# Predictions of a model fitted to DFT for real and hypothetical materials (not calculations)

ML-r²SCAN with HSE06 band edges predicts that U on Sr's site in SrLaMgTaO6 (Pc) (remark: further charges may be stable) has an E(+/0) - E_VBM of 4.79 eV.
ML-r²SCAN+rVV10 predicts that As₂Sr₃ (R3̄c, no. 167) has an estimated energy band gap of 1.07 eV.
ML-DFT (r2SCAN) predicts that BBaCaClN₂ (Pnma, no. 62) has a modulus of elasticity in shear of 21.9 GPa.
ML-r²SCAN+rVV10 with HSE06 band edges predicts that CoGa₃ (001) on a NaCl (110) substrate (remark: this method failed a lab check) has an E_c − E_F at the interface of 2.39 eV.
ML-HSE06 with spin–orbit coupling predicts that the AlAs/InₓGa₁₋ₓSb (x = 0.125) heterojunction, (001) orientation, at the in-plane lattice constant of GaAs (remark: this method failed a lab check) has a conduction band offset of In₀.₁₂₅Ga₀.₈₇₅Sb with respect to AlAs of 0.02 eV.
ML-r²SCAN with HSE06 band edges gives Sn on As's site in PtSi3As2 (P1) (remark: further charges may be stable) an E(0/−) - E_VBM of 0.02 eV.
ML-DFT (r2SCAN) gives Au₅Y₆Zn (P4̄m2, no. 115) an estimated energy band gap of 0.00 eV.
ML-DFT (r2SCAN) predicts that a (010) slab of Al₃MoSiV (Pc, no. 7) has a surface formation energy of 1.79 J/m².
ML-r²SCAN+rVV10 with HSE06 band edges predicts that a Rh (001) coating on Sr₂TiO₄ (001) has an E_c − E_F at the interface of 0.82 eV.
ML-HSE06 with spin–orbit coupling predicts that Zn0.5Cd0.5Se/In0.1875Al0.8125Sb on GaSb(001) (remark: this method failed a lab check) has a valence band offset of Zn₀.₅Cd₀.₅Se with respect to In₀.₁₈₇₅Al₀.₈₁₂₅Sb of -1.15 eV.
ML-hybrid DFT (HSE06) predicts that a N atom occupying a Te lattice site in Bi₂SeTe₂ (R3̄m, no. 166) (remark: further charges may be stable) has an E(0/−) - E_VBM of 0.00 eV.
ML-DFT (PBEsol) predicts that a (001) slab of Sb₃SiZr₂ (P2₁/m, no. 11) has an electron work function of 4.85 eV.
ML-DFT (r2SCAN) predicts that CaO₄RuTi (Imma, no. 74) has a formation enthalpy of -2.50 eV per atom.
ML-r²SCAN+rVV10 gives a Re (0001) coating on RuB₂ (210) (remark: this method failed a lab check) an interface separation energy of 4.35 J/m².
ML-DFT (r2SCAN) predicts that In₂NbTi₃ (P3̄m1, no. 164) has a formation enthalpy of -0.22 eV per atom.
ML-DFT (r2SCAN) gives IrPdZnAl (F-43m) an estimated energy band gap of 0.00 eV.